VTaNO (#148), (11-23)-oriented surface by ML-r2SCAN -> electron work function 3.52 eV
LaTlSe2 (#227) by ML-r2SCAN+rVV10 -> shear modulus of elasticity 21.3 GPa
SnAgBa (#194) by ML-r2SCAN -> Drude plasma frequency 3.52 eV
amorphous In0.43Al0.38La0.19O1.37N0.09 by ML-r2SCAN+rVV10 (remark: a learned potential made the glass) -> Young's modulus E 105 GPa
HWS2 (P21/m) by ML-r2SCAN+rVV10 -> ΔH_f -0.50 eV atom⁻¹
BaHf0.5Ti0.5O3/Ba0.5Pb0.5SnO3 heterojunction on a (001) PbHfO3 substrate by an ML model of a dielectric-dependent hybrid with spin–orbit coupling (remark: this method failed a lab check) -> barrier height for holes going from BaHf0.5Ti0.5O3 to Ba0.5Pb0.5SnO3 0.06 eV
Ir4V3Nb (#123) by ML-r2SCAN -> ΔH_f -0.56 eV atom⁻¹
Mn2Li3F7 (#139) by ML-r2SCAN+U -> ΔH_f -3.03 eV atom⁻¹
TiSi2Ge3As8Se13S (P-3m1), Se on S's site, in the growth that favours it most by ML-r2SCAN with HSE06 band edges (remark: further charges may be stable) -> defect formation energy with E_F halfway between the VBM and CBM -0.12 eV
Ca2HfSnN4 (P2/c), (010) surface by ML-r2SCAN+D3 -> ionization energy 3.70 eV
Mn3OBr6 (#1) by ML-r2SCAN+U -> electron band mass 5.2 m₀
Mo3Y2La4O18 (#136) by ML-r2SCAN -> hole eff. mass 3.9 m₀